Neural-network predictions for materials that may not exist (not calculations):

We ran ML-r2SCAN meta-GGA on Mg2Ta2Pt5Rh3 in Amm2 and found that its bulk elastic modulus is 222 GPa.
When RbYSe$_{2}$O$_{8}$ in P$\bar{3}$m1 is calculated with ML-r2SCAN+rVV10, the hole effective mass m$_{h}$* is 6 mₑ.
When the point defect V$_{\mathrm{Te}}$ in Ag$_{4}$Cu$_{6}$Ga$_{6}$In$_{4}$Te$_{5}$S$_{15}$ in P1 is calculated with ML-r2SCAN with HSE06 band edges (remark: further charges may be stable), the acceptor ionization energy (0/1−) is 1.1 eV.
When the junction between AlAsP (81.25% P) and InGaAs (43.75% In), strained to In$_{0.125}$Al$_{0.875}$As (001) is calculated with ML-HSE06+SOC (remark: this method failed a lab check), the E$_{c}$(In$_{0.4375}$Ga$_{0.5625}$As) - E$_{c}$(AlAs$_{0.1875}$P$_{0.8125}$) is -0.1 eV.
When the silver copper sulfide (010)/AlGaAs$_{2}$(001) [zincblende (100)] heterointerface is calculated with ML-r2SCAN+rVV10 with HSE06 band edges, the E$_{v}$(AgCuS) - E$_{v}$(AlGaAs$_{2}$) is -0.3 eV.
When the junction between SiGe (34.375% Ge) and zinc selenide, strained to GaAs (001) is calculated with ML-HSE06+SOC (remark: this method failed a lab check), the E$_{c}$(ZnSe) - E$_{c}$(Si$_{0.65625}$Ge$_{0.34375}$) is 0.4 eV.
We ran ML-r2SCAN meta-GGA on Al$_{3}$CrP$_{4}$ in Pm and found that its modulus of elasticity in shear is 42 GPa.
When Au(001) on ThO2(111) (fluorite structure) is calculated with ML-r2SCAN+rVV10 with HSE06 band edges, the electron Schottky barrier is 3.2 eV.
When Cu2AsF in P63/mmc is calculated with ML-r2SCAN+rVV10, the plasma energy is 5.0 eV.
When amorphous SiO2/HfO2 with an oxide layer of Pm is calculated with ML-r2SCAN meta-GGA (remark: a learned potential made the glass; this method failed a lab check; the HfO2 is largely crystalline), the threshold voltage shift is -0.55 V.
When the (100) surface of Zn$_{3}$SrGe$_{2}$ in C2/m is calculated with ML-r2SCAN meta-GGA, the workfunction is 3.7 eV.
When AgNiC$_{4}$N$_{4}$ in Cmcm is calculated with ML-r2SCAN+rVV10, the electron effective mass is 6 mₑ.